Provenance: each value below was estimated by a machine-learned model emulating the named method, and none was calculated or measured. Some random noise has been added.

For a Sb–Si defect pair (Sb(O)–Si(Sr)) in tetragonal TiSrO3 (I4/mcm, no. 140), surrogate HSE06 hybrid DFT gives the binding energy Eb (neutral defects, energy released on pairing) as 5.0 eV.
With exchange and correlation described by surrogate r2SCAN meta-GGA, the segregation energy (negative when the best interface site is more stable than a site inside the semiconductor) for one Bi atom in place of a host Si atom at the buried interface of GdSi-covered Si(110) (remark: an idealized interface) is -1.9 eV.
[surrogate r2SCAN+rVV10] The relaxed work of adhesion for Pt(001) in contact with Re-ended ReB<sub>2</sub>(0001) across an interface containing a sheet density of 8.0e14 B atoms per cm² (remark: this method has passed no lab check, and failed one on pairs that react) is about 4.80 J/m2.
Result for a defect pair of the aluminum vacancy and sodium in an interstitial position in B3 AlAs, surrogate HSE06 hybrid DFT level, binding energy of the complex (neutral defects, > 0 is attractive): 3.6 eV.
For a single Ga3BeV defect in diamond-cubic Ge (Fd-3m), the total binding energy (energy released on assembling the neutral cluster from isolated neutral defects) expected from surrogate HSE06 hybrid DFT is 2.4 eV.
Surrogate r2SCAN meta-GGA dopant segregation energy for one W atom in an interstitial position at the interface that Si(001) forms with LaZn (remark: an idealized interface): -2.2 eV.
Modelling a vacancy of Ge next to interstitial Ru in diamond-cubic Ge (Fd-3m) with surrogate HSE06 hybrid DFT, one finds that the pairing energy (positive means attraction) for neutral pair from neutral constituents is about 3.2 eV.
For an overlayer of Ru(0001) on BaSO<sub>4</sub>(100) with C at 0.83 monolayer coverage at the buried interface (remark: this method failed a lab check: a work of adhesion's change between two substrates), we find the surrogate r2SCAN+rVV10 relaxed separation work to be 0.6 J/m2.
Here the association energy (neutral pair from neutral constituents, energy cost of separating the pair) for the Se_O–Nb_Sn center in rutile stannic oxide (P42/mnm) is given by surrogate HSE06 hybrid DFT as about -0.37 eV.
Within the surrogate HSE06 hybrid DFT approximation, the pair binding energy for neutral pair from neutral constituents (energy cost of separating the pair) for Se on the O site complexed with interstitial Pt in rutile (titanium dioxide) takes the value about 0.66 eV.
Surrogate HSE06 hybrid DFT association energy for neutral defects (positive = bound) for interstitial Ta next to interstitial vanadium in hexagonal La2O3 (P-3m1): about 1.4 eV.
For Sn on a host lattice site where TaN meets Si(111) (remark: an idealized interface), surrogate r2SCAN meta-GGA gives the segregation energy as -0.2 eV.
According to surrogate r2SCAN+rVV10, the relaxed film-substrate work of separation for the NiAl(110)/Si-ended Ti<sub>3</sub>SiC<sub>2</sub>(0001) interface with O at an areal density of 3.4 nm^-2 (remark: this method has passed no lab check, and failed one on pairs that react) equals about 2.36 J/m2.
